MgAl3GeN5 [C222_1, #20]; ML-r2SCAN meta-GGA; electronic permittivity: 4.4
In3ScO6 [Ia-3, #206]; ML-r2SCAN meta-GGA; electronic permittivity by r2SCAN: 4.3
Hf2N2Se [P63/mmc]; ML-HSE06 hybrid DFT; electronic permittivity: 7.9
AlCrIrO6 [P42nm]; ML-r2SCAN+U and HSE06; electronic permittivity: 10
Zr3Cu3Sb2IrO15 [P3m1]; ML-HSE06 hybrid DFT; electronic permittivity: 5.3
CoGeSb6TeRh2 [C2/m, #12]; ML-r2SCAN meta-GGA; electronic permittivity: 27
TlCu(HSeO3)2Br [P2/c]; ML-HSE06 hybrid DFT; electronic permittivity: 3.4
SrNiS3 [P6_3mc, #186]; ML-r2SCAN+U; electronic permittivity: 9
Pb3Gd2Zr3O12 [Im-3m, #229]; ML-r2SCAN meta-GGA; electronic permittivity by r2SCAN: 5.4
NiPtTeO6 [C2/c, #15]; ML-HSE06 hybrid DFT; electronic permittivity: 5.1
BaGeF6 [R-3, #148]; ML-r2SCAN meta-GGA; electronic permittivity: 2.3
K2ZrI4Cl2 [C2/m, #12]; ML-r2SCAN+rVV10 and HSE06; electronic permittivity: 3.7